crystal & functional & remark & threshold voltage shift [V] \\
\hline
(Mg,Ta)Ox-inserted amorphous SiO2/HfO2 (inserted cations: 50% Mg, 50% Ta) & ML-r2SCAN & a learned potential made the glass; this method failed a lab check; the HfO2 is largely crystalline & -0.162 \\
(Al,Pb)Ox-inserted amorphous SiO2/HfO2 (inserted cations: 75% Al, 25% Pb) & ML-r2SCAN & a learned potential made the glass; this method failed a lab check; the HfO2 is largely crystalline & -0.209 \\
(La,V)Ox-inserted amorphous SiO2/HfO2 (inserted cations: 75% La, 25% V) & ML-r2SCAN & a learned potential made the glass; this method failed a lab check; the HfO2 is largely crystalline & -0.502 \\
(Zr,Mg)Ox-inserted amorphous SiO2/HfO2 (inserted cations: 75% Zr, 25% Mg) & ML-r2SCAN & a learned potential made the glass; this method failed a lab check; the HfO2 is largely crystalline & -0.137 \\
amorphous SiO2/HfO2 with a dipole layer of Sm oxide & ML-r2SCAN & a learned potential made the glass; this method failed a lab check; the HfO2 is largely crystalline & -0.492 \\
(Rb,In)Ox-inserted amorphous SiO2/HfO2 (inserted cations: 75% Rb, 25% In) & ML-r2SCAN & a learned potential made the glass; this method failed a lab check; the HfO2 is largely crystalline & -1.706 \\
amorphous SiO2/HfO2 with an oxide layer of 50% Lu and 50% Mg & ML-r2SCAN & a learned potential made the glass; this method failed a lab check; the HfO2 is largely crystalline & -0.292 \\
(Sc,P)Ox-inserted amorphous SiO2/HfO2 (inserted cations: 50% Sc, 50% P) & ML-r2SCAN & a learned potential made the glass; this method failed a lab check; the HfO2 is largely crystalline & -0.272 \\
(Tb,La)Ox-inserted amorphous SiO2/HfO2 (inserted cations: 75% Tb, 25% La) & ML-r2SCAN & a learned potential made the glass; this method failed a lab check; the HfO2 is largely crystalline & -0.477 \\
(Sr,Yb)Ox-inserted amorphous SiO2/HfO2 (inserted cations: 75% Sr, 25% Yb) & ML-r2SCAN & a learned potential made the glass; this method failed a lab check; the HfO2 is largely crystalline & -0.976 \\
(Y,Al)Ox-inserted amorphous SiO2/HfO2 (inserted cations: 75% Y, 25% Al) & ML-r2SCAN & a learned potential made the glass; this method failed a lab check; the HfO2 is largely crystalline & -0.288 \\
(Tc,Ta)Ox-inserted amorphous SiO2/HfO2 (inserted cations: 75% Tc, 25% Ta) & ML-r2SCAN & a learned potential made the glass; this method failed a lab check; the HfO2 is largely crystalline & -0.197 \\
(Sc,Te)Ox-inserted amorphous SiO2/HfO2 (inserted cations: 50% Sc, 50% Te) & ML-r2SCAN & a learned potential made the glass; this method failed a lab check; the HfO2 is largely crystalline & -0.478 \\
a-SiO2/CsO_x/a-HfO2 (3.6×10¹⁴ Cs atoms/cm² in the interlayer) & ML-r2SCAN & a learned potential made the glass; this method failed a lab check; the HfO2 is largely crystalline & -2.185 \\
(Tm,Sc)Ox-inserted amorphous SiO2/HfO2 (inserted cations: 75% Tm, 25% Sc) & ML-r2SCAN & a learned potential made the glass; this method failed a lab check; the HfO2 is largely crystalline & -0.226 \\
(W,Bi)Ox-inserted amorphous SiO2/HfO2 (inserted cations: 75% W, 25% Bi) & ML-r2SCAN & a learned potential made the glass; this method failed a lab check; the HfO2 is largely crystalline & -0.396 \\